# Learned estimates of DFT results (not calculations)

Crystal & Space group & System & Functional & Diffusion barrier [eV] \\
\hline
CaY₂O₄ & Pnma & oxygen vacancy hopping, ion charge: -2, path: the easiest & ML-r²SCAN on a learned potential's paths & 0.50 \\